## Lu2O10Si3Sr [P21/m, #11]
ML-DFT (r2SCAN) results
bulk modulus: 109 GPa

## B2Ca2MgO6(20-1) surface [C2/m, #12], from the bulk band edges
ML-DFT (r2SCAN) results
ionization potential: 6.53 eV

## NbN(100)/InSe monolayer junction
ML-r2SCAN+rVV10 results
unrelaxed work of separation: 1.52 J/m²

## CaCuFO4V [P21/m, #11]
ML-DFT (r2SCAN) results
electronic permittivity by r2SCAN: 4.21

## junction between β-Ga2O3 and β-Al0.25In0.5Ga1.25O3, pseudomorphic on β-Al0.5Ga1.5O3(010)
an ML model of a dielectric-dependent hybrid+SOC results
remark: this method failed a lab check
electron barrier from the first layer into the second: -0.36 eV

## SbI3(0001) on NbAs(103)
ML-r2SCAN+rVV10 results
remark: this method failed a lab check
work of separation: 0.35 J/m²

## Sc2Si2O7 [C2/m], N on O's site
ML-r2SCAN with HSE06 band edges results
remark: further charges may be stable
transition level above valence band (+1/0): 1.68 eV

## MgPdTi4 [Cmcm, #63]
ML-DFT (r2SCAN) results
estimated band gap: 0.00 eV

## As2IrMn5Pd7Pm [R3m, #160]
ML-DFT (r2SCAN) results
plasma frequency: 2.55 eV

## As3BiGe2O10 [P1, #1], temperature: 300
ML-DFT (r2SCAN) results
mean lattice thermal conductivity with one isotope of each element at 300 K by the Boltzmann equation in r2SCAN: 1.96 W/(m K)

## MoRh deposited on a-HfO2
ML-DFT (r2SCAN) results
remark: a learned potential made the glass
unrelaxed work of separation: 2.41 J/m²

## Ba2N2Zn(20-1) surface [C2/m, #12]
ML-DFT (r2SCAN) results
ionization potential: 1.94 eV

## Re3La on amorphous ZrO2
ML-DFT (r2SCAN) results
remark: a learned potential made the glass; this method failed a lab check
effective work function: 3.58 eV

## Li5O5Ta [C2/c, #15]
ML-hybrid DFT (HSE06) results
estimated band gap: 5.64 eV

## BL CoGeS3
ML-r2SCAN+rVV10 results
remark: this method failed a lab check
work of separation: 0.296 J/m²

## amorphous Hf90Te10 oxide
ML-r2SCAN+rVV10 results
remark: a learned potential made the glass
Young's modulus: 135 GPa